Formula & System & Method & Solution energy referenced to the solute's elemental chemical potential [eV] \\
\hline
body-centered cubic W & iron dissolved at low concentration & ML-r2SCAN & 1.0 \\